Output of a DFT surrogate (not calculations):

crystal; space group; case; theory; remark; result
Be2SnGeAs4; I-4; Li_{Be}; ML-DD-RSH-CAM; further charges may be stable; acceptor ionization energy (0/1-) 0.01 eV
MgHgSi; F-43m; (110) slab; ML-r²SCAN; -; WF 4.01 eV
hexagonal MnAs(10-10)/cubic Mg2Sn(111) interface; -; -; ML-r²SCAN+rVV10; this method failed a lab check; W_sep 0.83 J/m^2
tetragonal CoPt(001)/cubic MgSe2(100); -; -; ML-r²SCAN+rVV10 with HSE06 band edges; this method failed a lab check; n-type SBH 1.85 eV
RaZn2F6; P-31m; (0001) surface; ML-r²SCAN+U; -; ionization potential (IP) 6.16 eV
Zn2TiO4; P213; -; ML-r²SCAN; -; formation energy from the elements -2.30 eV/atom
Ga(010) in contact with LaPO4(010) (monazite type); -; -; ML-r²SCAN+rVV10 with HSE06 band edges; -; n-type SBH 3.49 eV
LuSc3Bi3RhO12; Pcca; -; ML-HSE06; -; estimated band-gap energy 3.13 eV
FrKS2; Imm2; -; ML-r²SCAN+rVV10; -; estimated band-gap energy 1.79 eV
amorphous Mg0.49B0.32Si0.19Ox; -; -; ML-r²SCAN+rVV10; a learned potential made the glass; formation energy -2.86 eV/atom
Cr3Ga on a CdS(0001) substrate; -; -; ML-r²SCAN with HSE06 band edges; this method failed a lab check; n-type SBH -0.05 eV
O in Ni at 600 K; -; -; ML-r²SCAN; -; ΔG_seg at grain boundaries -1.31 eV
Ho2As5P5O28; C2/c; -; ML-r²SCANh; -; static εr 7.7
bilayer Hf2GeTe2; -; -; ML-r²SCAN+rVV10; this method failed a lab check; work of separation W_sep 0.367 J/m^2
Ba6PoO8; Fm-3m; -; ML-r²SCAN; -; static εr 32.6
amorphous As57W22Si21 oxide; -; -; ML-r²SCAN; a learned potential made the glass; low-frequency dielectric constant 7.8
Ac2CSe; R-3m; -; ML-HSE06; -; ε_inf 10.5
K4BaSr3Ni2Se4O4; Pmn21; -; ML-r²SCAN; -; electron effective mass m* 7.7 m₀
GeP4; R-3m; -; ML-r²SCAN; -; formation energy from the elements 0.13 eV/atom
NiNb2Te2O10; P-1; (10-1) slab, from the bulk band edges; ML-r²SCAN+U; -; ionization potential (IP) 6.78 eV
P-3m1 CaCd2Sb2(0001) on R-3m Al4C3(0001); -; -; ML-r²SCAN+rVV10; this method failed a lab check; W_sep 0.62 J/m^2
SrZrF6; Cmme; Zr_{Sr}; ML-HSE06; further charges may be stable; ε(1+/0) − Ev 7.54 eV
Al0.9375Ga0.0625As0.875P0.125/InAs heterostructure, pseudomorphic on AlAs(001); -; -; ML-HSE06 + SOC; this method failed a lab check; CBO (InAs relative to Al0.9375Ga0.0625As0.875P0.125) -0.74 eV
β-Al0.25In0.25Ga1.5O3/β-Ga0.75Al1.25O3 heterostructure, pseudomorphic on β-Ga2O3(010); -; -; an ML model of a dielectric-dependent hybrid + SOC; this method failed a lab check; VBO (β-Al0.25In0.25Ga1.5O3 relative to β-Al1.25Ga0.75O3) 0.07 eV
amorphous Al0.68Zr0.18Ti0.1Hf0.04Ox; -; -; ML-r²SCAN with HSE06's shift; "a learned potential made the glass; this method failed a lab check"; estimated E_Tauc 4.45 eV
Pd8Pt2Ba; C2/m; -; ML-r²SCAN; -; formation energy from the elements -0.19 eV/atom
TiNbB4; P6/mmm; -; ML-PBEsol; -; electron-phonon resistivity at 300 K 6.1 micro-ohm cm
Nb5S8; C2/m; -; ML-r²SCAN; without LO-TO splitting; maximum zone-center phonon frequency (no LO-TO splitting) 407 cm-1
fcc Au(100)/tetragonal MgSiAs2(110), fit 3; -; -; ML-r²SCAN+rVV10 with HSE06 band edges; this method failed a lab check; n-type SBH 0.86 eV
Ga0.75Al0.25As/In0.6875Al0.3125As0.4375P0.5625 heterostructure, pseudomorphic on GaSb(001); -; -; ML-HSE06 + SOC; this method failed a lab check; CBO (In0.6875Al0.3125As0.4375P0.5625 relative to Al0.25Ga0.75As) 0.23 eV
BaLaNb2O3N3; Pmc21; N_{La}, in the growth that favours it most; ML-r²SCAN with HSE06 band edges; further charges may be stable; E_form (EF at midgap) 5.42 eV
MgCd2ZnSe4; I-4; Ga_{Zn}; an ML model of the study of a defect (r²SCAN+rVV10, against HSE06's band edges); further charges may be stable; mid-gap defect formation energy in the most favourable chemical-potential limit -0.41 eV